# Values estimated by a neural network for materials that may not exist

crystal, space group, system, method, remark, result
Ag3NbSe2S2, Cmm2, V_Se center, ML-r2SCAN with HSE06 band edges, further charges may be stable, (1+/0) donor level above the valence band 0.08 eV
a-SiO2 covered by Os3Zr, -, -, ML-r2SCAN meta-GGA, a learned potential made the glass; this method failed a lab check, effective workfunction Φ_eff 3.98 eV
"a-Si–N–H (31 at.% Si, 60 at.% N and 9 at.% H, mass density 2.312 g cm⁻³)", -, -, ML-r2SCAN meta-GGA, a learned potential made the glass, static dielectric constant ε_0 5.72
ordered CaMgZn0.5Cd0.5O3, P-3m1, -, ML-HSE06 hybrid DFT, -, predicted energy gap 3.99 eV
Ba21Al2Ge28S10, P1, -, ML-HSE06 hybrid DFT, -, high-frequency dielectric constant ε_∞ 8.7
In2WO6, Pnnm, -, ML-r2SCAN meta-GGA, -, bulk elastic modulus 128 GPa
Er6TiHg3S15, Cmcm, "(110) surface, from the bulk band edges", ML-r2SCAN+rVV10, 4f levels left out, valence band maximum below the vacuum level 5.76 eV
RbSbO2, C2/c, -, ML-r2SCAN+rVV10, without LO-TO splitting, highest-frequency Γ mode without LO–TO splitting 644 cm⁻¹
a-Ga0.45Ge0.29Al0.26O1.645, -, -, ML-r2SCAN+rVV10, a learned potential made the glass, energy of formation ΔE_f -2.19 eV per atom
VB2, P6/mmm, (11-21) surface, ML-r2SCAN meta-GGA, -, work function φ 4.46 eV
RbTlLiI3, P2_1/m, -, ML-r2SCAN+rVV10, -, ΔE_f -1.24 eV per atom
SiC2N4 (110) on lead bromide (100), -, -, ML-r2SCAN+rVV10 with HSE06 band edges, -, VBO (film − the substrate) -0.10 eV
Nb2AuSn, I4/mmm, (001) surface, ML-r2SCAN meta-GGA, -, work function φ 4.61 eV
S2C6N5H4Br, Cc, -, ML-r2SCAN+rVV10, -, predicted energy gap 2.56 eV
V4O3S6, P21/m, (010) surface, ML-r2SCAN+D4, -, specific surface energy 0.22 J/m²
CsPaWO6, Imma, at 300 K, ML-r2SCAN meta-GGA, -, isotopically pure lattice thermal conductivity 2.10 W m-1 K-1
Sr2InGaO5, Imma, Mg_Ga center, ML-r2SCAN with HSE06 band edges, further charges may be stable, acceptor ionization energy (0/1−) 0.51 eV
YPd3/diamond (110) interface, -, -, ML-r2SCAN with HSE06 band edges, this method failed a lab check, electron Schottky barrier 4.12 eV
Lu2Co(SeO4)2(TeO3)2, Cmc2_1, -, ML-r2SCAN+U, without LO-TO splitting, highest-frequency Γ mode without LO–TO splitting 947 cm⁻¹
InSbSe3S, P1, -, ML-r2SCAN+rVV10, -, bulk elastic modulus 21.6 GPa
Pt, Fm-3m, Ga at infinite dilution, ML-r2SCAN meta-GGA, -, E_sol relative to the pure solute element -1.84 eV
a-HfO2 covered by MoNb, -, -, ML-r2SCAN meta-GGA, a learned potential made the glass, unrelaxed W_ad 2.83 J/m²
a-As0.32P0.08Te0.27S0.33, -, -, ML-r2SCAN+rVV10, a learned potential made the glass, Young's modulus 17.6 GPa
a-Ta0.7Sm0.3O2.2–gallium nitride interface, -, -, ML-r2SCAN with hybrid band edges, a learned potential made the glass; this method failed a lab check; 4f levels left out, CBO (insulator relative to the semiconductor) 1.53 eV